Properties predicted by machine learning.

Q: What does ML-r2SCAN give for Mg₃Pd₃Y₂ (No. 63)?
A: The product of resistivity and electron mean free path along the least favourable axis is 23 ×10⁻¹⁶ Ω m².

Task: estimate the ML-r2SCAN result for Sc₅C₃As (No. 12).
Answer: product of resistivity and electron mean free path along the least favourable axis 163 ×10⁻¹⁶ Ω m²

Task: estimate the ML-r2SCAN result for Y₃Pd₂Ga₇ (No. 65).
Answer: product of resistivity and electron mean free path along the least favourable axis 45 ×10⁻¹⁶ Ω m²

Q: What does ML-r2SCAN give for GaPdRuRh₇Au₂ (No. 1)?
A: The product of resistivity and electron mean free path along the least favourable axis is 17 ×10⁻¹⁶ Ω m².